Approximate values from a learned model for materials that may not exist (not first-principles results)

ML-r2SCAN meta-GGA run on TiTa3Cu3 (P21/m) finished: least unscreened plasma energy over polarisations = 2.3 eV
ML-r2SCAN meta-GGA run on AgPt5As (P4/mmm) finished: least unscreened plasma energy over polarisations = 5.4 eV
ML-r2SCAN meta-GGA run on ScAl6Cu4Rh6Au3 (R-3) finished: least unscreened plasma energy over polarisations = 3.8 eV
ML-r2SCAN meta-GGA run on Sc2MnMg6 (C2/m) finished: least unscreened plasma energy over polarisations = 2.8 eV
ML-r2SCAN meta-GGA run on Pd2CuSr3 (P4/mmm) finished: least unscreened plasma energy over polarisations = 4.1 eV
ML-r2SCAN meta-GGA run on Mg2Sc6Sn (P-1) finished: least unscreened plasma energy over polarisations = 1.5 eV
ML-r2SCAN meta-GGA run on CaAu2Zn5 (Immm) finished: least unscreened plasma energy over polarisations = 5.7 eV
ML-r²SCAN+rVV10 run on Y2InBi4 (I4/mmm) finished: least unscreened plasma energy over polarisations = 3.7 eV
ML-r2SCAN meta-GGA run on Sr2ZrMnGa8 (P-3m1) finished: least unscreened plasma energy over polarisations = 2.5 eV
ML-r2SCAN meta-GGA run on ZrNb3V8Ir2Pd3 (P-4m2) finished: least unscreened plasma energy over polarisations = 2.1 eV
ML-r2SCAN meta-GGA run on NbAl (Pnma) finished: least unscreened plasma energy over polarisations = 2.7 eV
ML-r2SCAN meta-GGA run on Au5Ca (C2/m) finished: least unscreened plasma energy over polarisations = 5.4 eV
ML-r2SCAN meta-GGA run on YMgCu2Si2 (P-3m1) finished: least unscreened plasma energy over polarisations = 4.6 eV
ML-r2SCAN meta-GGA run on BiPtSO6 (P-31c) finished: least unscreened plasma energy over polarisations = 1.7 eV
ML-r2SCAN meta-GGA run on HfV8W3 (P3m1) finished: least unscreened plasma energy over polarisations = 2.6 eV
ML-r2SCAN meta-GGA run on TaTiNi8PtAu (C2/m) finished: least unscreened plasma energy over polarisations = 2.6 eV
ML-r2SCAN meta-GGA run on SrMn2Sn2 (Fddd) finished: least unscreened plasma energy over polarisations = 1.1 eV
ML-r2SCAN meta-GGA run on Nb4Ir3Cr (P4/mmm) finished: least unscreened plasma energy over polarisations = 4.6 eV
ML-r2SCAN meta-GGA run on HfNbCS (P63mc) finished: least unscreened plasma energy over polarisations = 3.6 eV
ML-r2SCAN meta-GGA run on Ba3Na3MgZn33In3 (C2/m) finished: least unscreened plasma energy over polarisations = 3.5 eV
ML-r2SCAN meta-GGA run on Be2B5C5 (P21/m) finished: least unscreened plasma energy over polarisations = 2.0 eV
ML-r²SCAN+rVV10 run on CuHgGaTe3 (R-3m) finished: least unscreened plasma energy over polarisations = 1.6 eV
ML-r2SCAN meta-GGA run on Zr6Zn5Ge2Pd3 (P63/mmc) finished: least unscreened plasma energy over polarisations = 1.9 eV
ML-r2SCAN meta-GGA run on La3MnFe8 (R3m) finished: least unscreened plasma energy over polarisations = 2.0 eV
ML-r2SCAN meta-GGA run on Ni7As2Se (Pmmm) finished: least unscreened plasma energy over polarisations = 2.5 eV
ML-r2SCAN meta-GGA run on Y6MgSn (P-6m2) finished: least unscreened plasma energy over polarisations = 1.6 eV
ML-r2SCAN meta-GGA run on Al3Sn4 (Cmcm) finished: least unscreened plasma energy over polarisations = 6.7 eV
ML-r2SCAN meta-GGA run on I8InGe2 (C2/m) finished: least unscreened plasma energy over polarisations = 0.4 eV
ML-r2SCAN meta-GGA run on TmCo2Ge6Pd4 (P-3m1) finished: least unscreened plasma energy over polarisations = 2.5 eV
ML-r²SCAN+rVV10 run on V2PtSe6 (C2/m) finished: least unscreened plasma energy over polarisations = 0.5 eV
ML-r2SCAN meta-GGA run on Sr2Rh3ZnP4 (P-4m2) finished: least unscreened plasma energy over polarisations = 2.9 eV
ML-r2SCAN meta-GGA run on FeBi (I41/amd) finished: least unscreened plasma energy over polarisations = 3.4 eV